Machine-learning estimates.

When the ZrSiTe/1L-BiOI contact is calculated with ML-r2SCAN+rVV10 with HSE06 band edges (remark: this method failed a lab check), the electron barrier is 0.10 eV.

We ran ML-r2SCAN+rVV10 on the hexagonal LaCu₂(0001)/hexagonal MoSe₂(0001) interface (remark: this method failed a lab check) and found that its work of separation is 1.15 J/m².

When Sr4Ga2Bi2S9O3 (space group P21/c) is calculated with ML-r²SCAN, the hole mass is 2.94 m_e.

When the junction between PbZr₀.₇₅Sn₀.₂₅O₃ and SrHfO₃ on LaSc₀.₅In₀.₅O₃(001) is calculated with an ML model of a dielectric-dependent hybrid + spin-orbit coupling (remark: this method failed a lab check), the hole barrier from the first layer into the second is 1.10 eV.

When a (111) slab of TiRh₂Be (space group No. 225) is calculated with ML-r²SCAN, the adsorption energy of CH3 by r2SCAN is 0.02 eV.

When PbPtTeO₆ (space group No. 163) is calculated with ML-r²SCAN (remark: without LO-TO splitting), the highest zone-center phonon is 667 cm⁻¹.

We ran ML-HSE06 + spin-orbit coupling on the junction between Hg₀.₆₈₇₅Cd₀.₃₁₂₅Te and MgS₀.₆₂₅Te₀.₃₇₅ on Zn₀.₅Cd₀.₅Te(001) (remark: this method failed a lab check) and found that its hole barrier from the first layer into the second is 1.09 eV.

When a (211) slab of AgCu₂AsO₄ (space group No. 112) is calculated with ML-r2SCAN+rVV10, the work function is 5.37 eV.

We ran ML-r²SCAN on La₂IrCu₃ (space group No. 166) and found that its shear modulus is 23.0 GPa.

When MgGa₂ZrN₄ (space group No. 121) is calculated with an ML model of an optimally tuned hybrid with spin-orbit coupling, the estimated band gap is 3.82 eV.

When the junction between NaNbO₃ and BiInO₃ on BaTiO₃(001) is calculated with an ML model of a dielectric-dependent hybrid + spin-orbit coupling (remark: this method failed a lab check), the electron barrier from the first layer into the second is 1.06 eV.

When the (011) surface of Ca5MnO4 (space group Pmn21) (from the bulk band edges) is calculated with ML-HSE06, the ionization energy is 2.96 eV.

We ran an ML model of a learned potential on amorphous Ge₁₅Si₇Te₇₈ and found that its density is 5.18 g/cm³.

When interstitial Se in CsFeSe₂ (space group No. 71) is calculated with ML-HSE06 (remark: further charges may be stable), the transition level above valence band (0/-1) is 1.73 eV.

We ran ML-r²SCAN on Li₃Cd (space group No. 139) and found that its estimated band gap is 0.00 eV.

When Mg₄Se₃S (space group No. 31) is calculated with ML-r²SCAN, the bulk modulus is 52 GPa.

We ran ML-r²SCAN on MnZn₃ (space group No. 62) and found that its mean linear thermal expansion at 300 K is 21.4 ppm/K.

When the junction between Ba₀.₅Ca₀.₅Zr₀.₇₅Ge₀.₂₅O₃ and La₀.₅Y₀.₅LuO₃ on GdScO₃(001) is calculated with an ML model of a dielectric-dependent hybrid + spin-orbit coupling (remark: this method failed a lab check), the electron barrier from the first layer into the second is 1.80 eV.

We ran ML-r2SCAN+rVV10 and HSE06 on Cs₆Tl₂YTe₄F₂₃ (space group No. 2) and found that its static dielectric constant is 8.1.

When Tc in Au at 450 K is calculated with ML-r²SCAN, the free energy of segregation to grain boundaries is -0.11 eV.

When Pt₂GaSe₅F (space group No. 164) is calculated with ML-HSE06, the estimated band gap is 0.89 eV.

When VFe₂Ga₃ (space group No. 164) is calculated with ML-r²SCAN, the shear modulus is 57 GPa.

We ran ML-HSE06 on antisite Bi on the Ba sublattice in KBaBiTeO₆ (space group No. 146) (remark: further charges may be stable) and found that its transition level above valence band (0/-1) is 2.19 eV.

When As₅Ru (space group No. 2) is calculated with ML-PBEsol, the phonon-limited resistivity at 300 K is 58 μΩ cm.

When a Ca₃Mo/amorphous HfO₂ gate stack, interfacial oxygen 7 nm⁻² is calculated with ML-r²SCAN (remark: a learned potential made the glass; this method failed a lab check), the effective work function is 3.29 eV.

We ran ML-HSE06 on amorphous Si₀.₆₇La₀.₃₃O₁.₇₀₁N₀.₀₉ (remark: a learned potential made the glass) and found that its estimated gap with tail states is 5.19 eV.

We ran ML-HSE06 + spin-orbit coupling on GaAs0.1875Sb0.8125/In0.0625Ga0.9375As0.4375Sb0.5625 on InAs0.9375Sb0.0625(110) (remark: this method failed a lab check) and found that its hole barrier from the first layer into the second is 0.09 eV.

When Rb₃U₂AsS₁₁ (space group No. 9) is calculated with ML-r2SCAN+rVV10, the formation energy is -1.17 eV per atom.

When SnTi₇O₁₆ (space group No. 71) is calculated with ML-r2SCANh, the formation energy is -3.14 eV per atom.

When the dilute limit of Al doping in titanium (space group No. 223) is calculated with ML-r²SCAN, the heat of solution from its element is -1.08 eV.

We ran ML-HSE06 + spin-orbit coupling on the junction between In₀.₁₈₇₅Ga₀.₈₁₂₅Sb and In₀.₉₃₇₅Al₀.₀₆₂₅As₀.₄₃₇₅P₀.₅₆₂₅ on InAs(001) (remark: this method failed a lab check) and found that its electron barrier from the first layer into the second is -0.48 eV.

We ran ML-r2SCAN+rVV10 on MgBeSe2 (space group Pmn21) (remark: without LO-TO splitting) and found that its highest zone-center phonon is 508 cm⁻¹.